{"compound": "Zr4Al6CrFePt2", "space_group": "Cm", "method": "ML-r2SCAN", "shear modulus μ [GPa]": 77}